Properties predicted by machine learning for possibly hypothetical materials (not first-principles results):

amorphous 60.1TiO$_2$-25.2La$_2$O$_3$-14.7Nb$_2$O$_5$ (mol%) / ML-r2SCAN+rVV10 (remark: a learned potential made the glass) / energy of formation from the elements -3.44 eV atom⁻¹
amorphous 42.9In$_2$O$_3$-32.9SiO$_2$-24.3TiO$_2$ (mol%) / ML-r2SCAN+rVV10 (remark: a learned potential made the glass) / energy of formation from the elements -2.36 eV atom⁻¹
amorphous Sb64Ta36 oxide / ML-r2SCAN+rVV10 (remark: a learned potential made the glass) / energy of formation from the elements -2.01 eV atom⁻¹
amorphous 38.3Al$_2$O$_3$-43.8CaO-18Ga$_2$O$_3$ (mol%) / ML-r2SCAN+rVV10 (remark: a learned potential made the glass) / energy of formation from the elements -2.96 eV atom⁻¹
amorphous La67Si33 oxide / ML-r2SCAN+rVV10 (remark: a learned potential made the glass) / energy of formation from the elements -3.55 eV atom⁻¹
amorphous Mo95Sr5 oxynitride with 19% N / ML-r2SCAN+rVV10 (remark: a learned potential made the glass) / energy of formation from the elements -2.09 eV atom⁻¹
amorphous Cr$_{77}$Zr$_{17}$B$_6$ / ML-DFT (r2SCAN) (remark: a learned potential made the glass) / energy of formation from the elements 0.36 eV atom⁻¹
amorphous Bi$_{54}$As$_{31}$S$_{15}$ / ML-r2SCAN+rVV10 (remark: a learned potential made the glass) / energy of formation from the elements -0.04 eV atom⁻¹
amorphous 67.9TiO$_2$-25.8Lu$_2$O$_3$-6.3ZnO (mol%) / ML-r2SCAN+rVV10 (remark: a learned potential made the glass) / energy of formation from the elements -3.48 eV atom⁻¹
amorphous Si$_{0.88}$Ca$_{0.12}$O$_{1.276}$N$_{0.403}$ / ML-r2SCAN+rVV10 (remark: a learned potential made the glass) / energy of formation from the elements -2.49 eV atom⁻¹
amorphous 70.1HfO$_2$-16.9ZrO$_2$-7.3Na$_2$O-5.6Y$_2$O$_3$ (mol%) / ML-r2SCAN+rVV10 (remark: a learned potential made the glass) / energy of formation from the elements -3.64 eV atom⁻¹
amorphous Si$_{20}$Sb$_{16}$Te$_{48}$Se$_{16}$ / ML-r2SCAN+rVV10 (remark: a learned potential made the glass) / energy of formation from the elements -0.08 eV atom⁻¹
amorphous Se52Hf29Zr19 oxide / ML-r2SCAN+rVV10 (remark: a learned potential made the glass) / energy of formation from the elements -2.32 eV atom⁻¹
amorphous W$_{83}$C$_{17}$ / ML-DFT (r2SCAN) (remark: a learned potential made the glass) / energy of formation from the elements 0.32 eV atom⁻¹
amorphous 69.3HfO$_2$-30.7Y$_2$O$_3$ (mol%) / ML-r2SCAN+rVV10 (remark: a learned potential made the glass) / energy of formation from the elements -3.77 eV atom⁻¹
amorphous Al64Si21Hf15 oxynitride with 50% N / ML-r2SCAN+rVV10 (remark: a learned potential made the glass) / energy of formation from the elements -2.24 eV atom⁻¹